Estimates for ideal, clean interfaces

Within surrogate r²SCAN+rVV10, a film of Pmmn Cu<sub>3</sub>Al(001) on Im-3m Ra(110) is found to have a work of separation W<sub>sep</sub> of 1.81 J/m^2.

P63/m Nb3Se4(10-10) on Fm-3m PbS(110) was studied in surrogate r²SCAN+rVV10 (remark: this method failed a lab check: work of separation), where its work of separation W<sub>sep</sub> equals 0.95 J/m^2.

Within surrogate r²SCAN+rVV10, I-42d CdSiAs2(101) on Pna21 ZnCl2(010) is found to have a work of separation W<sub>sep</sub> of 0.5 J/m^2.

a film of Imm2 Cu<sub>2</sub>SnTe<sub>3</sub>(101) on Fd-3m Si(111) was studied in surrogate r²SCAN+rVV10 (remark: this method failed a lab check: work of separation), where its work of separation W<sub>sep</sub> equals 1.64 J/m^2.

Within surrogate r²SCAN+rVV10, a film of Pnma La<sub>2</sub>TiO<sub>5</sub>(100) on P-4m2 Ga<sub>2</sub>AsP(100) [zincblende (110)] is found to have a work of separation W<sub>sep</sub> of 1.66 J/m^2.

a film of R-3m KErS<sub>2</sub>(0001) on R-3m RbHoS<sub>2</sub>(0001) was studied in surrogate r²SCAN+rVV10, where its work of separation W<sub>sep</sub> equals 1.29 J/m^2.

Within surrogate r²SCAN+rVV10, a film of R-3m TlBiS<sub>2</sub>(10-14) on R-3m CuGaO<sub>2</sub>(01-12) is found to have a work of separation W<sub>sep</sub> of 0.66 J/m^2.

the interface between AgMg(110) and Na<sub>2</sub>O(111) (antifluorite structure) was studied in surrogate r²SCAN+rVV10 (remark: this method failed a lab check: a work of adhesion's change between two substrates), where its work of separation W<sub>sep</sub> equals 0.66 J/m^2.

Within surrogate r²SCAN+rVV10, P3121 BeF2(10-10) on R-3 ZnTiO3(0001) is found to have a work of separation W<sub>sep</sub> of 1.05 J/m^2.

a film of Fddd RuAl<sub>2</sub>(001) on P-1 Fe<sub>3</sub>Al<sub>2</sub>Si<sub>3</sub>(001) was studied in surrogate r²SCAN+rVV10, where its work of separation W<sub>sep</sub> equals 3.25 J/m^2.

Within surrogate r²SCAN+rVV10, R-3m RbSmS2(10-14) on R-3 MgTiO3(01-12) is found to have a work of separation W<sub>sep</sub> of 0.69 J/m^2.

a film of Cmcm NiB(010) on R-3m KErTe<sub>2</sub>(10-14) was studied in surrogate r²SCAN+rVV10 (remark: this method failed a lab check: work of separation), where its work of separation W<sub>sep</sub> equals 0.93 J/m^2.

a film of P4<sub>2</sub>/mnm IrO<sub>2</sub>(100) on I4/mmm SnF<sub>4</sub>(001) was studied in surrogate r²SCAN+rVV10 (remark: this method failed a lab check: work of separation), where its work of separation W<sub>sep</sub> equals 0.87 J/m^2.

Within surrogate r²SCAN+rVV10, a film of P4/mmm PdHg(110) on P6/mmm AlB<sub>2</sub>(0001) is found to have a work of separation W<sub>sep</sub> of 2.72 J/m^2.

Within surrogate r²SCAN+rVV10, I4/mmm Bi2O2Te(101) on P63mc AlN(10-10) is found to have a work of separation W<sub>sep</sub> of 1.2 J/m^2.

Within surrogate r²SCAN+rVV10, a film of Cmcm Pd<sub>3</sub>S(110) on Pnma Rb<sub>2</sub>ZnCl<sub>4</sub>(010) (remark: this method failed a lab check: work of separation) is found to have a work of separation W<sub>sep</sub> of 0.58 J/m^2.